Estimates for ideal, clean interfaces

Compound; Theory; Remark; Work of separation [J/m²]
SrN2O6(100) [Pa-3] on top of ThOS(001) [P4/nmm]; ML-r2SCAN+rVV10; -; 0.5
Co2MnGe(100) [Fm-3m] on top of RuP2(101) [Pnnm]; ML-r2SCAN+rVV10; this method failed a lab check: work of separation; 4
I4/mcm Ta5Si3(110) on P3121 GaPO4(10-12); ML-r2SCAN+rVV10; this method failed a lab check: work of separation; 2.6
ZrRh3(111) [Pm-3m] on top of ZrMo2(111) [Fd-3m]; ML-r2SCAN+rVV10; -; 5.3
VNi3(101) [I4/mmm] on top of Ge(111) [Fd-3m]; ML-r2SCAN+rVV10; this method failed a lab check: work of separation; 3.6
MgSe(100) [Fm-3m] on top of Li2O(111) [Fm-3m]; ML-r2SCAN+rVV10; -; 0.5
Gd2Ti2O7(100) [Fd-3m] on top of NaI(100) [Fm-3m]; ML-r2SCAN+rVV10; -; 0.5
P4/mbm KAlF4(001) on Fm-3m KI(100); ML-r2SCAN+rVV10; -; 0.2
HgCdTe2(100) [P-4m2] [zincblende (110)] on top of YNiSb(100) [F-43m]; ML-r2SCAN+rVV10; -; 1.2
V(110) on N-ended Ti3AlN(111) (antiperovskite structure); ML-r2SCAN+rVV10; this method has passed no lab check, and failed one on pairs that react; 5.1
Rh(001) on top of SnO(001) (litharge structure); ML-r2SCAN+rVV10; this method failed a lab check: a work of adhesion's change between two substrates; 2.4
HfGe2(010) [Cmcm] on top of PtSn2(111) [Fm-3m]; ML-r2SCAN+rVV10; -; 1.8
NbO(100) [Pm-3m] on top of TiSb2(110) [I4/mcm]; ML-r2SCAN+rVV10; -; 2.4
Imm2 Cu2GeTe3(121) on P63mc MoN(11-20); ML-r2SCAN+rVV10; -; 2
LaSn3(111) [Pm-3m] on top of HfSe2(0001) [P-3m1]; ML-r2SCAN+rVV10; this method failed a lab check: work of separation; 0.6
PdHg(101) [P4/mmm] on top of YGe3(021) [Cmcm]; ML-r2SCAN+rVV10; -; 2.1